Surrogate-model predictions

F-43m ZnS(111)B on Pmn21 Cu2HgSiS4(010) by estimated r2SCAN+rVV10 → interfacial work of separation 0.62 J/m²
InPS4(100) (I-4) on Te2O5(100) (P21) by estimated r2SCAN+rVV10 → interfacial work of separation 0.82 J/m²